Predictions of a model fitted to DFT for possibly hypothetical materials (not first-principles results)

Formula  Theory  Remark  Work of adhesion Wad for rigid separation [J m⁻²]
CaSr deposited on a-HfO2, with 2 interfacial O atoms per nm²  ML-DFT (r2SCAN)  a learned potential made the glass  2.89
Si3Hf deposited on a-HfO2, with 2 interfacial O atoms per nm²  ML-DFT (r2SCAN)  a learned potential made the glass  2.77